(001)-oriented Sr$_{2}$Zn$_{7}$Ga surface (P-4m2) by ML-r2SCAN -> ΔE$_{ads}$(COOH) at the r²SCAN level -1.71 eV
Ni$_{3}$S$_{2}$(10-11) (R32)/CaGa$_{4}$O$_{7}$(110) (C2/c) interface by ML-r²SCAN+rVV10 (remark: this method failed a lab check) -> work of separation (WoS) 1.08 J m⁻²
Ge$_{0.17}$Sb$_{0.3}$S$_{0.53}$ glass by ML-r²SCAN+D3 (remark: a learned potential made the glass) -> formation energy per atom -0.17 eV/atom
CaCo2O4 (Cmcm) by ML-HSE06 -> predicted E$_{g}$ 2.97 eV
C$_{4}$H$_{6}$N$_{4}$O$_{2}$ (Cmcm) by ML-r²SCAN+rVV10 -> predicted E$_{g}$ 4.35 eV
SrN$_{2}$O$_{2}$ (I4/mmm) by ML-PBEsol -> K$_{0}$ 53 GPa
ScNi$_{2}$(111) (Fd-3m)/GaP(111)B (F-43m) interface by ML-r²SCAN+rVV10 with HSE06 band edges (remark: this method failed a lab check) -> Schottky barrier to the conduction band 1.23 eV
Si–N–H glass (68 at.% Si, 25 at.% N and 7 at.% H, density 2.336 g/cm³) by ML-r²SCAN+rVV10 (remark: a learned potential made the glass) -> formation energy per atom -0.27 eV/atom
Ra3SrTi4O12 (I4mm), (100) surface by an ML model of the study of adsorption in HSE06+D4 (starting from r²SCAN's structures) -> ΔE_O* (HSE06+D4) 2.39 eV
LaPd$_{3}$(111) (Pm-3m)/Rb$_{2}$Te(111) (Fm-3m) interface by ML-r²SCAN+rVV10 with HSE06 band edges (remark: this method failed a lab check) -> Schottky barrier to the conduction band 0.20 eV
As$_{2}$S$_{3}$ (P-1), tin replacing arsenic by ML-DD-RSH-CAM (remark: further charges may be stable) -> E(-/0) - E$_{VBM}$ 1.11 eV
C$_{11}$H$_{14}$N$_{4}$O$_{7}$ (P-1), at 300 K by ML-r²SCAN+rVV10 -> isotopically pure lattice thermal conductivity 1.54 W m⁻¹ K⁻¹
CrW$_{2}$Te$_{2}$Se$_{4}$ (Pc) by ML-r²SCAN+rVV10 -> plasma frequency 1.27 eV
W$_{0.15}$Ge$_{0.35}$S$_{0.5}$ glass by ML-r2SCAN (remark: a learned potential made the glass) -> static relative permittivity 13.5
Al (Fm-3m), dilute Si solute by ML-r2SCAN -> ΔH$_{sol}$ (elemental solute reference) 0.66 eV
In0.4375Al0.0625Ga0.5As/In0.6875Al0.1875Ga0.125P on InP(001) by ML-HSE06 with spin–orbit coupling (remark: this method failed a lab check) -> barrier height for electrons going from the first layer to the second layer 0.47 eV
(211)-oriented Th$_{2}$Ni$_{2}$InBi surface (I-42d), from the bulk band edges by ML-HSE06 -> valence band maximum below the vacuum level 3.90 eV
Ra2YO3Cl (P4/nmm), (001) surface, from the bulk band edges by ML-r2SCAN -> valence band maximum below the vacuum level 5.33 eV
Sm$_{3}$Ge$_{2}$O$_{6}$Cl$_{5}$ (P1), neutral missing chlorine atom, Cl-rich by ML-r2SCAN -> energy of formation 3.58 eV
In0.9375Ga0.0625As/GaAs0.4375Sb0.5625 on In0.6875Al0.3125P(110) by ML-HSE06 with spin–orbit coupling (remark: this method failed a lab check) -> barrier height for electrons going from the first layer to the second layer 0.67 eV
CaH$_{2}$(011) (Pnma)/ScBO$_{3}$(10-11) (R-3c) heterointerface by ML-r²SCAN+rVV10 with HSE06 band edges -> barrier height for holes going from the film to the substrate 2.36 eV
Ir(100)/1L-SnS junction by ML-r²SCAN+rVV10 with HSE06 band edges (remark: this method failed a lab check) -> Schottky barrier to the conduction band 0.80 eV
Ca$_{5}$HfPd$_{3}$O$_{13}$ (Im-3m) by ML-r2SCAN -> orientation-averaged linear expansion coefficient α(300 K) 9.0 10⁻⁶/K
P42/mnm IrO2(100) on P42/mnm SnO2(100) by ML-r²SCAN+rVV10 (remark: this method failed a lab check) -> work of separation (WoS) 3.31 J m⁻²
Ti2AlN (P63/mmc) by ML-r2SCAN -> predicted E$_{g}$ 0.00 eV
MgS0.9375Te0.0625/In0.625Al0.1875Ga0.1875P on GaAs(001) by ML-HSE06 with spin–orbit coupling (remark: this method failed a lab check) -> barrier height for holes going from the first layer to the second layer -1.22 eV
MgCoGe$_{2}$O$_{6}$ (C2/c) by ML-r2SCAN -> elastic shear modulus 64 GPa
AlP(100) (F-43m)/CaZrO$_{3}$(010) (Pnma) heterointerface by ML-r²SCAN+rVV10 with HSE06 band edges -> barrier height for holes going from the film to the substrate 2.55 eV
Hf2GaAl (Amm2) by ML-r2SCAN -> K$_{0}$ 128 GPa
Ce$_{3}$AlCrS$_{7}$ (C2) by ML-r2SCAN -> predicted E$_{g}$ 0.29 eV
Mn$_{3}$V$_{2}$O$_{8}$ (P4$_{3}$32) by ML-r²SCAN+U -> elastic shear modulus 44.7 GPa
Hg(ClO$_{4}$)$_{2}$·6H$_{2}$O (P-3m1) by ML-r2SCAN -> optical permittivity ε$_{opt}$ 2.42